F-terminated diamond(110) covered by NbRh$_3$
functional: ML-r2SCAN
specific interfacial energy: -2.39 J m-2

BP(110) covered by CuGa$_2$
functional: ML-r2SCAN
specific interfacial energy: 1.48 J m-2

Pd on ZnO(0001)
functional: ML-r2SCAN
specific interfacial energy: 1.33 J m-2

Ge(110) covered by LaOs$_2$
functional: ML-r2SCAN
specific interfacial energy: -1.04 J m-2

BeTe(110) covered by ScB$_2$
functional: ML-r2SCAN
specific interfacial energy: 0.94 J m-2

Si(001) covered by HfPd$_3$
functional: ML-r2SCAN
specific interfacial energy: 0.88 J m-2

Ge(001) covered by Pt$_2$Sn$_3$
functional: ML-r2SCAN
specific interfacial energy: 0.68 J m-2

ZnSe(110) covered by ScGa$_2$
functional: ML-r2SCAN
specific interfacial energy: 0.01 J m-2

Ge(001) covered by Nb$_3$Pb
functional: ML-r2SCAN
specific interfacial energy: 0.45 J m-2

ZnO(0001) covered by ErSi
functional: ML-r2SCAN
specific interfacial energy: -5.08 J m-2

Ru on N-terminated diamond(001)
functional: ML-r2SCAN
specific interfacial energy: 4.35 J m-2

ZnO(000$\bar{1}$) covered by Er$_3$Si$_5$
functional: ML-r2SCAN
specific interfacial energy: -4.89 J m-2